ML estimates for known or invented materials.

Calculations on Rb2Sc2NpSe6 [C2/m] with ML-r²SCAN+rVV10 yield a net magnetization of 0.000 μ_B/atom.
With ML-r2SCAN, we obtain for B7C3Ni28Sc3Zr8 [R3m] a Debye temperature T_D of 528 K.
With ML-r²SCAN+rVV10 with HSE06 band edges, we obtain for Pm-3m KMgH3(100) on P41212 MgAs4(101) a ΔE_c (KMgH3 relative to MgAs4) of 1.02 eV.
With ML-r²SCAN+rVV10, we obtain for Br6K2Tc [P21/c] a highest zone-centre LO frequency of 256 cm-1.
With ML-r2SCAN, we obtain for AuGe2In2SnSr3 [P3m1] a C11 of 89 GPa.
With ML-r²SCAN shifted to the HSE06 gap, we obtain for AgF6GeLi [P-31c] a double refraction at long wavelengths of 0.0049.
Calculations on NiRh2Si [Fm-3m] with ML-r2SCAN yield a lightness in the CIE L*a*b* color space of 79.6.
With ML-r²SCAN+rVV10, we obtain for Cu2Se3Si [Cc] (evaluated at temperature T = 300 K) a Wigner coherence term as a percentage of total κ_L of 3.6.
Calculations on tetragonal Hf3Te2(001)/rhombohedral AlF3(0001) with ML-r²SCAN+rVV10 yield a shortest interatomic distance across the interface of 3.09 Å.
With ML-r²SCAN+U, we obtain for SrV2Se(PSe4)2 [Pnma] (at 300 K) an anharmonic phonon linewidth as a percentage of phonon frequency (weighted by heat capacity) of 4.06.
Calculations on Mg3Sb2Zr3 [R32] with ML-r2SCAN yield a C44 of 46.4 GPa.
With ML-r²SCAN+rVV10, we obtain for Ba4Bi2S [I4/mmm] a vib. free energy (100 K) of 2.5 meV per atom.